Machine-learning estimates, not calculations

P6_3/mmc Hf(10-11) with a P6_3/mcm Ti5Si3(10-11) overlayer / estimated r2SCAN+rVV10 / separation work 3.8 J/m2
Pnnm OsP2(010) with a Fddd Ag2SO4(001) overlayer / estimated r2SCAN+rVV10 / separation work 1.6 J/m2
Fm-3m Pd(111) on P42/mnm GeO2(110) / estimated r2SCAN+rVV10 (remark: this method failed a lab check: work of separation) / separation work 1.2 J/m2
Pn-3m Cu2O(110) with a Fm-3m Co(111) overlayer / estimated r2SCAN+rVV10 (remark: this method failed a lab check: work of separation) / separation work 2.3 J/m2
I41md NbP(101) on Fm-3m Ni(110) / estimated r2SCAN+rVV10 / separation work 4 J/m2
Fm-3m Co(100) with an I4/mmm VNi3(112) overlayer / estimated r2SCAN+rVV10 / separation work 4.8 J/m2
P4/mmm TiAl(001) on F-43m InSb(100) / estimated r2SCAN+rVV10 (remark: this method failed a lab check: work of separation) / separation work 3.2 J/m2
Pnma Li3PO4(100) with a P-3m1 La2O2S(01-11) overlayer / estimated r2SCAN+rVV10 / separation work 0.6 J/m2
I4/mmm Dy2O2Te(102) with a R-3c Ni3C(11-23) overlayer / estimated r2SCAN+rVV10 (remark: this method failed a lab check: work of separation) / separation work 1.6 J/m2
Cmcm ScGe2(021) on F-43m CdS(110) / estimated r2SCAN+rVV10 (remark: this method failed a lab check: work of separation) / separation work 1 J/m2
P2/c YTaO4(010) with a P6_3/mmc Ru(10-11) overlayer / estimated r2SCAN+rVV10 (remark: this method failed a lab check: work of separation) / separation work 1.3 J/m2
P-42_1c Pd4S(001) with a P-3m1 Ta2C(0001) overlayer / estimated r2SCAN+rVV10 / separation work 5.3 J/m2